{"compound": "Ba₂NiPdSc₄", "space_group": "Amm2, #38", "method": "ML-DFT (r2SCAN)", "stiffness coefficient c13 [GPa]": 22}
{"compound": "V₁₀GeSb₆", "space_group": "P3̄1m, #162", "method": "ML-DFT (r2SCAN)", "stiffness coefficient c13 [GPa]": 39}
{"compound": "Ho₃AuO₆", "space_group": "P1̄, #2", "method": "ML-DFT (r2SCAN)", "stiffness coefficient c13 [GPa]": 116}
{"compound": "Ti₂AuC", "space_group": "R3̄m, #166", "method": "ML-DFT (r2SCAN)", "stiffness coefficient c13 [GPa]": 104}
{"compound": "Ca2Hf7", "space_group": "P-31m", "method": "ML-DFT (r2SCAN)", "stiffness coefficient c13 [GPa]": 28}
{"compound": "Mg7MnO16", "space_group": "Cc", "method": "ML-DFT (r2SCAN)", "stiffness coefficient c13 [GPa]": 75}
{"compound": "Y6CP2Se3", "space_group": "C2/m", "method": "ML-DFT (r2SCAN)", "stiffness coefficient c13 [GPa]": 53}
{"compound": "V₃Fe₂Sb₃O₁₄", "space_group": "C2/m, #12", "method": "ML-r²SCAN+U", "stiffness coefficient c13 [GPa]": 54}